Rough figures, taken from calculations and perturbed at random

We ran approximate HSE06 on migration of the palladium interstitial in monoclinic HfO₂ (space group P2₁/c) (charge state 0) and found that its (1 0 0) in-plane migration barrier is 2.02 eV.